interface of BaTiO3 with NaSbO3 on La0.5Y0.5ScO3(001) by an ML model of a dielectric-dependent hybrid + SOC (remark: this method failed a lab check) → valence-band offset (BaTiO3 minus NaSbO3) 0.8 eV
interface of SrTiO3 with Ba0.5Ca0.5HfO3 on Ba0.5Sr0.5HfO3(001) by an ML model of a dielectric-dependent hybrid + SOC (remark: this method failed a lab check) → valence-band offset (SrTiO3 minus Ba0.5Ca0.5HfO3) 0.9 eV
β-Al0.75Ga1.25O3/β-AlGaO3 on β-Al0.25Ga1.75O3(010) by an ML model of a dielectric-dependent hybrid + SOC (remark: this method failed a lab check) → valence-band offset (β-Al0.75Ga1.25O3 minus β-AlGaO3) 0.0 eV
interface of Ba0.5Sr0.5ZrO3 with BaSnO3 on SrTiO3(001) by an ML model of a dielectric-dependent hybrid + SOC (remark: this method failed a lab check) → valence-band offset (Ba0.5Sr0.5ZrO3 minus BaSnO3) 0.3 eV
interface of Y0.5Bi0.5LuO3 with PbHfO3 on PrScO3(001) by an ML model of a dielectric-dependent hybrid + SOC (remark: this method failed a lab check) → valence-band offset (Y0.5Bi0.5LuO3 minus PbHfO3) 0.3 eV
interface of Ba0.5Sr0.5Zr0.25Hf0.75O3 with BiScO3 on La0.5Y0.5ScO3(001) by an ML model of a dielectric-dependent hybrid + SOC (remark: this method failed a lab check) → valence-band offset (Ba0.5Sr0.5Zr0.25Hf0.75O3 minus BiScO3) -1.3 eV
interface of PbTiO3 with Ba0.5Ca0.5TiO3 on PrScO3(001) by an ML model of a dielectric-dependent hybrid + SOC (remark: this method failed a lab check) → valence-band offset (PbTiO3 minus Ba0.5Ca0.5TiO3) 0.9 eV
interface of Sr0.5Pb0.5Sn0.75Ti0.25O3 with SrSnO3 on KNbO3(001) by an ML model of a dielectric-dependent hybrid + SOC (remark: this method failed a lab check) → valence-band offset (Sr0.5Pb0.5Sn0.75Ti0.25O3 minus SrSnO3) 1.4 eV
interface of Ba0.5Pb0.5SnO3 with K0.5Na0.5TaO3 on PrScO3(001) by an ML model of a dielectric-dependent hybrid + SOC (remark: this method failed a lab check) → valence-band offset (Ba0.5Pb0.5SnO3 minus K0.5Na0.5TaO3) 0.2 eV
β-Al1.25In0.25Ga0.5O3/β-Al1.25In0.5Ga0.25O3 on β-Ga2O3(010) by an ML model of a dielectric-dependent hybrid + SOC (remark: this method failed a lab check) → valence-band offset (β-Al1.25In0.25Ga0.5O3 minus β-Al1.25In0.5Ga0.25O3) 0.0 eV
interface of BiAlO3 with Na0.5Ag0.5SbO3 on CaTiO3(001) by an ML model of a dielectric-dependent hybrid + SOC (remark: this method failed a lab check) → valence-band offset (BiAlO3 minus Na0.5Ag0.5SbO3) 0.1 eV
SrHfO3/Ba0.5Sr0.5Hf0.25Ti0.75O3 on SrHfO3(001) by an ML model of a dielectric-dependent hybrid + SOC (remark: this method failed a lab check) → valence-band offset (SrHfO3 minus Ba0.5Sr0.5Hf0.25Ti0.75O3) -0.7 eV